Estimates, from a fitted model

# ML-estimated thermal conductivity [W/(cm K)]; ML-estimated Debye temperature [K]; ML-estimated bulk modulus [gigapascals]; ML-estimated Young's modulus [GPa]; ML-estimated energy of formation [eV/atom]
Ag7K10Cs3S10 0.0067, 174, 20.5, 24.7, -0.97
CdIn2GeO6 0.059, 400, 157, 155, -1.82
CuSbSCl2 (#63) 0.0096, 230, 36.3, 44.6, -0.65
Pd2SiSe4 0.0244, 176, 28.9, 34.5, -0.44
ZrP1.8S0.2 0.065, 490, 141, 191, -1.17
Li0.01Rb1.99Al2Sb2O7 0.0164, 279, 41.7, 53, -2.38
CdAsSe3 (C2/m) 0.0097, 182, 34.9, 41.0, -0.31
BeAl1.98Cr0.02O4 0.286, 1045, 243, 397, -3.42
Na6In3As5 0.0163, 228, 31.4, 41.6, -0.48
TlSb0.4N0.6 0.0249, 130, 36.3, 34.3, 0.26
AgCsS 0.0061, 131, 17.4, 20.5, -0.83
Nb2Se3O14 0.0359, 326, 29.3, 67, -1.46
EuNaAs4O12 0.0374, 378, 70, 89, -1.91
Sc2SiAg2S6 0.0099, 288, 68, 72, -1.26
Li2GaBTe4 0.0320, 198, 35.1, 38.7, -0.51
Ba0.75Ca0.25H2O2 0.0206, 302, 36.0, 49.1, -1.98
Al0.77C0.23N (#186) 0.140, 754, 150, 195, -1.17
Mo0.5Ta0.5 1.14, 323, 230, 229, -0.19
NaAlSi3S8 0.0127, 294, 26.5, 36.9, -1.04
Si2Ag4HgSe7 (#9) 0.00232, 165, 44.1, 36.8, -0.33
DyBiS2O 0.0190, 224, 73, 87, -1.83
Ag0.77Ge0.23 0.426, 216, 96, 80, 0.03
YSm3O6 0.0414, 393, 141, 158, -3.82
LiY0.99Sc0.01F4 0.056, 429, 81, 92, -4.06